| Crystal | Symmetry | Method | Isochoric specific heat at 298 K [J/(g K)] |
|---|---|---|---|
| La4Y3GaN8 | Pbam | ML-DFT (r2SCAN) | 0.339 |
| Ba₃CaN₂F₂ | Cm | ML-DFT (r2SCAN) | 0.358 |
| alpha-PbO2-type MgF₂ | - | ML-DFT (r2SCAN) | 0.97 |
| CaPbMnFeO₆ | Pc | ML-r²SCAN+U | 0.434 |
| MgSeO3 | P21/m | ML-DFT (r2SCAN) | 0.616 |
| OH₄(HF)₄F | I4₁/a | ML-r²SCAN+rVV10 | 1.44 |
| Sr₂Mg₂CuAgBi₂ | Fmm2 | ML-r²SCAN+rVV10 | 0.238 |
| Rb₂PoI₆ | Fm3̄m | ML-r²SCAN+rVV10 | 0.192 |
| Sr₅Zr₃O₁₂ (strontium zirconium oxide) | P6̄2m | ML-DFT (r2SCAN) | 0.456 |
| Al2H3F3 | P1 | ML-DFT (r2SCAN) | 1.02 |
| YInF6 | Fm-3m | ML-DFT (r2SCAN) | 0.535 |
| Mg₂Zn₂SnF₁₂ (magnesium zinc tin fluoride) | C2/m | ML-DFT (r2SCAN) | 0.669 |
| ZnRuF₇ (zinc ruthenium fluoride) | P2₁2₁2₁ | ML-DFT (r2SCAN) | 0.615 |
| Ca2SrTeO6 | P21/m | ML-DFT (r2SCAN) | 0.502 |
| VIr₃ intermetallic | P6₃/mmc | ML-DFT (r2SCAN) | 0.150 |
| Ba₂GaNbO₆ (barium gallium niobium oxide) | R3̄m | ML-DFT (r2SCAN) | 0.379 |
| double perovskite Sr₂HoRuO₆ | - | ML-DFT (r2SCAN) | 0.376 |
| Ti₂₁Fe₅Si₂₁Ni₁₄ | C2/m | ML-DFT (r2SCAN) | 0.487 |
| Cu5MoO4 | P21/c | ML-DFT (r2SCAN) | 0.427 |
| LaTlS2 | P21/c | ML-r²SCAN+rVV10 | 0.231 |
| KTeCl₅ | Pnma | ML-r²SCAN+rVV10 | 0.491 |
| Nb2O5 | Pbam | ML-DFT (r2SCAN) | 0.487 |
| Fr₂CsNa₃Cl₆ (francium cesium sodium chloride) | Cm | ML-r²SCAN+rVV10 | 0.349 |
| CsLa2Ta5B2W3O28 | P1 | ML-DFT (r2SCAN) | 0.318 |
| La2BiAgS5 | Pnma | ML-DFT (r2SCAN) | 0.282 |
| Ba₂SrCa₆Mg₃Te₁₂ | P1 | ML-r²SCAN+rVV10 | 0.260 |
| NiIn₃Te₆ (nickel indium telluride) | R3̄ | ML-DFT (r2SCAN) | 0.208 |
| Ca₂Hf₆Pd₃Pt intermetallic | Ia3̄d | ML-r²SCAN+rVV10 | 0.173 |
| YVCo2Sb2 | Pmn21 | ML-r²SCAN+rVV10 | 0.277 |
| ZrCuSn₂ intermetallic | P4/nmm | ML-DFT (r2SCAN) | 0.245 |
| SrPtWO6 | P312 | ML-DFT (r2SCAN) | 0.299 |
| Li4Mg2GeSe2 | P-3m1 | ML-DFT (r2SCAN) | 0.654 |